tetragonal AlMoO6Sn (P42nm, tetragonal) by ML-r²SCAN+U and HSE06 => highest polar longitudinal frequency 825 cm-1
rhombohedral Ga2MoO8Y (R-3m, rhombohedral) by ML-r²SCAN+U and HSE06 => highest polar longitudinal frequency 847 cm-1
trigonal BaMgO6V (P312, trigonal) by ML-r²SCAN+U and HSE06 => highest polar longitudinal frequency 844 cm-1
double perovskite NdO6SbSr2 by ML-r²SCAN => highest polar longitudinal frequency 684 cm-1
CoO2 (P63mc) by ML-r²SCAN+U+rVV10 and r²SCAN+U => highest polar longitudinal frequency 710 cm-1
LiMg4BiAs3O15 (P-1) by ML-r²SCAN and HSE06 => highest polar longitudinal frequency 939 cm-1
monoclinic Bi10Mo3O24 (C2, monoclinic) by ML-r²SCAN => highest polar longitudinal frequency 925 cm-1
orthorhombic cadmium dibromide (Ibam, orthorhombic) by ML-r²SCAN+rVV10 and r²SCAN => highest polar longitudinal frequency 195 cm-1